| compound | symmetry | theory | remark | result |
|---|---|---|---|---|
| CrAgAl | P42/mmc | ML-DFT (r2SCAN) | - | interband ε2 at 2 eV 21.2 |
| Cs3InCl6 | P-6 | ML-DFT (r2SCAN) | - | r2SCAN band gap without spin-orbit coupling 4.19 eV |
| DyFe2SiP | I4mm | ML-DFT (r2SCAN) | - | tensile modulus 205 GPa |
| LiCrO2(BO3) | P21/c | ML-DFT (r2SCAN) | - | E_ZPE 94 meV/atom |
| glassy Ta2O5-TeO2-Al2O3 (molar ratio 42.4:40:17.6) | - | ML-r2SCAN+rVV10 | a learned potential made the glass | avg. bond length 1.917 Å |
| MgIn2GeAs4 | I-42m | ML-r2SCAN+rVV10 | - | Poisson coefficient 0.296 |
| Ba3CaPt | Pm-3m | ML-DFT (r2SCAN) | - | −ε1/ε2 at 633 nm 0.97 |
| Ba3Mg2Ag4 | C2/m | ML-DFT (r2SCAN) | - | solar absorptance of an opaque sample 32.8 % |
| Ce4IrN2 | Cmcm | ML-DFT (r2SCAN) | - | rms band velocity at the Fermi level 1.62 ×10⁵ m/s |
| Y2Ru2B2C | R3m | ML-DFT (r2SCAN) | - | universal elastic anisotropy (AU) 1.38 |
| K2MgS2 | Immm | ML-DFT (r2SCAN) | - | longitudinal sound velocity 4.73 km/s |
| GeSeS | P63mc | ML-r2SCAN+rVV10 and r2SCAN | - | largest longitudinal piezoelectric voltage constant 43 mV m/N |
| Sr3NiMnO6 | R-3c | ML-r2SCAN+U | - | elastic stiffness C44 64.5 GPa |
| CsNa2AsO4 | P21/m | ML-r2SCAN + spin-orbit coupling | - | linear spin-splitting coefficient of the conduction band 0.0000 eV Å |
| MgTi3Nb6Al2 | Fm-3m | ML-DFT (r2SCAN) | - | vib. free energy (600 K) -135 meV/atom |
| Ti2Mn3Fe | P63/mmc | ML-DFT (r2SCAN) | - | figure of merit ρ0λ 24.8 ×10⁻¹⁶ Ω m² |